Surrogate-model predictions

1. Fd-3m SrPd2(111) on Fm-3m Ag(100): estimated r2SCAN+rVV10 work of separation 1.8 J/m²
2. antiperovskite Na₃OCl(100)/tetragonal SnO₂(100) interface: estimated r2SCAN+rVV10 work of separation 1.2 J/m²
3. cubic BN(110)/orthorhombic antiperovskite Ba₃GeO(010) interface: estimated r2SCAN+rVV10 work of separation 0.8 J/m²
4. Fd-3m ZnGa2O4(110) on R-3m B6P(10-11): estimated r2SCAN+rVV10 work of separation 2.2 J/m²
5. CsCl-type LiTl(111)/cubic AuZn(100) interface: estimated r2SCAN+rVV10 work of separation 1.9 J/m²
6. Pb(111)/MoO₂(010) stack: estimated r2SCAN+rVV10 (remark: this method has passed no lab check, and failed one on pairs that react) work of separation 0.5 J/m²
7. hexagonal Hf(101̄1)/tetragonal MoSi₂(001) interface: estimated r2SCAN+rVV10 work of separation 4.2 J/m²
8. δ-Ni₂Si(101)/cubic YbHg(100) interface: estimated r2SCAN+rVV10 work of separation 3 J/m²
9. orthorhombic Pd₇Se₄(010)/hexagonal LaZn₅(101̄0) interface: estimated r2SCAN+rVV10 work of separation 3 J/m²
10. cubic Ge(110)/tetragonal CuGaSe₂(103) interface: estimated r2SCAN+rVV10 work of separation 1.4 J/m²
11. tetragonal TiH₂(101)/hexagonal ZrB₂(101̄1) interface: estimated r2SCAN+rVV10 work of separation 2.7 J/m²
12. Pm-3m CsBr(110) on I4/m Ba2CaWO6(101): estimated r2SCAN+rVV10 work of separation 0.7 J/m²
13. orthorhombic Ti₆Ge₅(010)/cubic LaRu₂(110) interface: estimated r2SCAN+rVV10 work of separation 4 J/m²
14. tetragonal SnO₂(110)/chalcopyrite AgInTe₂(001) interface: estimated r2SCAN+rVV10 work of separation 1.1 J/m²
15. R32 Ni3S2(10-11) on P4/nmm LaOBr(001): estimated r2SCAN+rVV10 (remark: this method failed a lab check: work of separation) work of separation 0.7 J/m²
16. tetragonal VNi₃(101)/fluorite-type PtIn₂(111) interface: estimated r2SCAN+rVV10 work of separation 3.2 J/m²